A fitted model's guesses for materials that may not exist (not simulated directly):

According to ML-r2SCAN+rVV10, the NbFe₄Ir (110) surface (F4̄3m) has an E_vac − E_F of 4.3 eV.
At the ML-r2SCAN meta-GGA level, NaTh₂AgSb₂O₂ (P4̄m2) shows a hole mass of 0.3 m_0.
According to ML-HSE06 hybrid DFT, V on Cu's site in Cu3Ga3Te4Se2 (C2) (remark: further charges may be stable) has a transition level ε(1+/0) measured from the VBM of 1.2 eV.
At the ML-r2SCAN meta-GGA level, Mg₂Zn₂Se₃S (P1̄) shows an average linear thermal expansivity at T = 300 K of 7 10⁻⁶/K.